Estimated by a model fitted to DFT

compound; method; remark; work of separation [J/m²]
Pmmn TaNi3(010) on an Imma Zn2SnO4(001) [spinel (100)] substrate; ML-r2SCAN+rVV10; this method failed a lab check: work of separation; 3.2
Pnma CaTiO3(010) on Pa-3 FeS2(100); ML-r2SCAN+rVV10; -; 0.9
Fm-3m Ir2P(110) on a Cmmm BiTi8O7(010) substrate; ML-r2SCAN+rVV10; -; 2.8
R-3m RbTmO2(10-14) on a P21/c BaO2H2(001) substrate; ML-r2SCAN+rVV10; -; 1
R-3m CaCN2(01-12) on a Pnma YCuS2(100) substrate; ML-r2SCAN+rVV10; -; 0.5
P213 CoSi(110) on F-43m AlSb(110); ML-r2SCAN+rVV10; this method failed a lab check: work of separation; 1.6
ZrO2(210) (polar orthorhombic hafnia type)/NiAl(110) interface; ML-r2SCAN+rVV10; this method failed a lab check: a work of adhesion's change between two substrates; 1.1
Fm-3m Cu(110) on an I41/a CaZnF4(001) substrate; ML-r2SCAN+rVV10; this method failed a lab check: work of separation; 0.6
C2/m CoGe(110) on Fm-3m RbH(110); ML-r2SCAN+rVV10; this method failed a lab check: work of separation; 0.9
Fm-3m ThSe(100) on a P-3m1 Ag2F(01-11) substrate; ML-r2SCAN+rVV10; -; 2.2
I4/mmm NbPd3(112) on a P-3m1 La2O2Se(0001) substrate; ML-r2SCAN+rVV10; this method failed a lab check: work of separation; 1.7
P4/mmm FePt(001) on Pm-3m YAg(100); ML-r2SCAN+rVV10; -; 3.7
R-3 CaPdF6(01-12) on P21 HfZrO4(10-2) [ferroelectric hafnia (210)]; ML-r2SCAN+rVV10; -; 1
P3121 BaZnO2(10-10) on P-3m1 Nd2O3(01-11); ML-r2SCAN+rVV10; -; 1.5
Fm-3m Pd(111) on a P63/mmc PtSb(10-10) substrate; ML-r2SCAN+rVV10; -; 2.6
R-3c Cr2O3(01-12) on a Fm-3m Cs2ZrCl6(100) substrate; ML-r2SCAN+rVV10; -; 0.3
Fm-3m Pb(110) on P63/mmc Co(10-11); ML-r2SCAN+rVV10; -; 2.3
P-62m Pd2Ge(11-21) on a Pm-3m NbIr3(111) substrate; ML-r2SCAN+rVV10; -; 3.8
Pm-3m HoTl(110) on Pnma MoO3(100); ML-r2SCAN+rVV10; this method failed a lab check: work of separation; 3.1
Fm-3m NaBr(100) on a Fm-3m LiCl(100) substrate; ML-r2SCAN+rVV10; -; 0.2
P6/mmm ScB2(10-11) on R-3c LaCuO3(11-20); ML-r2SCAN+rVV10; -; 5.1
Im-3m Li(100) on P42/mnm Ti2N(111); ML-r2SCAN+rVV10; -; 1.7
Fm-3m PtIn2(110) on a P42/mnm SnO2(110) substrate; ML-r2SCAN+rVV10; this method failed a lab check: work of separation; 1.4
Pbam Ru5Si3(010) on a P-3m1 CaZn2P2(10-11) substrate; ML-r2SCAN+rVV10; this method failed a lab check: work of separation; 1.9